Estimated by a model fitted to DFT

4H-SiC (P63mc), I on Si's site next to W on Si's site / ML-estimated HSE06 (remark: shallow levels aren't counted) / (0/-1) level measured from the valence band maximum 2.58 eV
monoclinic Ga2O3, Ni_Ga-O_i complex / ML-predicted HSE06 (remark: shallow levels aren't counted) / transition level for -1/-3 relative to the VBM 3.67 eV
wurtzite GaN, substitutional N on the Ga site immediately neighbouring C at an interstitial site / ML-predicted HSE06 (remark: shallow levels aren't counted) / ε(+1/0) − E_V 1.83 eV
α-quartz SiO2 (P3221), Li_Si-Zr_Si pair / estimated HSE06 (remark: shallow levels aren't counted) / ε(0/-1) referenced to the valence band edge 2.07 eV
θ-Al2O3, Sr on the Al sublattice paired with F at a site normally held by O at nearest-neighbour distance / surrogate HSE06 (remark: shallow levels aren't counted) / 0/-2 ionization level above the VBM 6.31 eV
cubic Y2O3 (Ia-3), As at a site normally held by Y and one Mn atom in an interstitial position side by side / estimated HSE06 (remark: shallow levels aren't counted) / +4/+3 charge-state transition energy above the VBM 1.82 eV
zinc-blende GaSb (F-43m), S occupying one Sb site with W substituting for Ga as its nearest neighbour / ML-HSE06 (remark: shallow levels aren't counted) / +1/0 level, VBM-referenced 0.32 eV
Hf0.5Zr0.5O2 in hafnia's polar orthorhombic form, with Hf and Zr in alternate (001) planes, Cu occupying one Zr site adjacent to substitutional N on the O site / surrogate HSE06 (remark: shallow levels aren't counted) / transition level above valence band (-2/-3) 2.76 eV
SiGe, ordered as zinc blende (the real alloy is random), substitutional Bi on the Si sublattice paired with Ru substituting for Ge / ML-estimated HSE06 (remark: shallow levels aren't counted) / ε(+2/+1) above the valence band maximum 0.2 eV
orthorhombic Si2N2O, nearest-neighbour pair of Sr at a site normally held by Si and the N vacancy / ML-estimated HSE06 (remark: shallow levels aren't counted) / E(-2/-3) − E_VBM 5.6 eV
C (Fd-3m), Li at an interstitial site neighboring vanadium at a substitutional site / estimated HSE06 (remark: shallow levels aren't counted) / transition level above valence band (+1/0) 2.57 eV
zinc-blende GaAs (F-43m), interstitial H next to interstitial Li / ML-predicted HSE06 (remark: shallow levels aren't counted) / thermodynamic charge transition level (+2/0) from the valence band 0.39 eV
c-BN, Mn on B's site next to W on B's site / estimated HSE06 (remark: shallow levels aren't counted) / ε(0/-1) above the valence band maximum 4.63 eV
baddeleyite-type HfO2, B_Hf substitution next to an O interstitial / estimated HSE06 (remark: shallow levels aren't counted) / +2/+1 ionization level above the VBM 0.55 eV
wurtzite AlN (P63mc), Fe on Al's site next to Y on Al's site / surrogate HSE06 (remark: shallow levels aren't counted) / transition level for +1/0 relative to the VBM 0.55 eV
HfSiO4 (I41/amd), nearest-neighbor pair of a Sr_Si substitution and Mg replacing a Hf atom / ML-estimated HSE06 (remark: shallow levels aren't counted) / position of the +1/0 level above the VBM 1.07 eV
monoclinic ZrO2, F on O's site next to Li on Zr's site / ML-predicted HSE06 (remark: shallow levels aren't counted) / energy of the +1/0 transition above the valence band top 0.84 eV
crystalline InGaZnO4, with Ga and Zn ordered in rows, Sb substituting for In beside P on the O site / estimated HSE06 (remark: shallow levels aren't counted) / thermodynamic +5/+3 level above the valence band 0.9 eV
ZrSiO4 (I41/amd), F on O's site next to W on Zr's site / ML-predicted HSE06 (remark: shallow levels aren't counted) / ε(+2/+1) above the valence band maximum 3.51 eV
rutile SnO2, Mg_Sn substitutional defect adjacent to a vacancy left by a missing Sn atom / estimated HSE06 (remark: shallow levels aren't counted) / 0/-1 charge-state transition energy above the VBM 1.48 eV
alpha-SnO (P4/nmm), Ti atom occupying a Sn site paired with a Zn_Sn substitution / surrogate HSE06 (remark: shallow levels aren't counted) / 0/-1 level, VBM-referenced 0.41 eV
tungstenite (WS2) (P63/mmc), As_S-Ga_S pair / ML-estimated HSE06 (remark: shallow levels aren't counted) / transition level for +1/0 relative to the VBM 0.13 eV
hexagonal La2O3 (P-3m1), Ca_La-Cl_O complex / surrogate HSE06 (remark: shallow levels aren't counted) / energy of the +2/0 transition above the valence band top 0.74 eV
rutile GeO2 (P42/mnm), first-neighbour pair formed by a vacancy on the Ge sublattice and the Na interstitial / ML-HSE06 (remark: shallow levels aren't counted) / transition level above valence band (0/-2) 1.28 eV